Predictions of a model fitted to DFT (not calculations):

Within ML-r2SCAN with HSE06 band edges, β-Ga2O3(100) contacted by Y3Si5 (remark: this method failed a lab check) is found to have an Ec − EF at the interface of 0.1 eV.
monoclinic Gd2O2(TeO4) [C2/c] was studied in ML-DFT (r2SCAN), where its effective hole mass equals 3 m_0.